Estimates, from a fitted model

For each compound: ML-estimated heat conductivity [W m⁻¹ K⁻¹]; ML-estimated formation enthalpy [eV/atom]
Ge₀.₄PAs₁.₆: 3.8, -0.05
BeP₂Sn: 19, -0.28
O0.92Ni0.08: 2.8, -0.06
ordered AgGaSe₀.₅Te₁.₅: 0.9, -0.36
NaY₀.₅₅Lu₀.₄₅F₄ (sodium yttrium lutetium fluoride) [I4₁/a, no. 88]: 3.6, -4.00
Sc0.22Al0.78N: 10, -1.71
Si₀.₂₈Ge₀.₇₂ [Fd-3m, no. 227]: 31, -0.03
Ta₈Ru₄Ca intermetallic: 16, -0.23